Estimated by a model fitted to DFT

I41/amd Sn(110) on R-3m PtCoO2(0001) was studied in ML-r2SCAN+rVV10, where its W<sub>sep</sub> equals 4.13 J/m².
rhombohedral CdCN<sub>2</sub> (11-20) on top of wurtzite-stannite Cu<sub>2</sub>ZnSiS<sub>4</sub> (010) was studied in ML-r2SCAN+rVV10, where its W<sub>sep</sub> equals 0.5 J/m².
Within ML-r2SCAN+rVV10, Fd-3m LaNi2(111) on Pm-3m ScAl3(111) is found to have a W<sub>sep</sub> of 2.2 J/m².
Within ML-r2SCAN+rVV10, scheelite-structured LiYF<sub>4</sub> (112) covered by Hf (0001) (remark: this method failed a lab check: a work of adhesion's change between two substrates) is found to have a W<sub>sep</sub> of 0.88 J/m².
Within ML-r2SCAN+rVV10, tetragonal WSi<sub>2</sub> (001) on top of orthorhombic P (010) (remark: this method failed a lab check: work of separation) is found to have a W<sub>sep</sub> of 0.96 J/m².
Within ML-r2SCAN+rVV10, 1T-PdTe<sub>2</sub> (0001) on top of cubic TmAu (100) is found to have a W<sub>sep</sub> of 2.55 J/m².
Within ML-r2SCAN+rVV10, orthorhombic Mo<sub>2</sub>C (101) on top of anti-ThCr2Si2-type Gd<sub>2</sub>BiO<sub>2</sub> (101) is found to have a W<sub>sep</sub> of 2.42 J/m².
CsCl-type SmRh (110) on top of tetragonal ZrSiS (001) was studied in ML-r2SCAN+rVV10, where its W<sub>sep</sub> equals 1.74 J/m².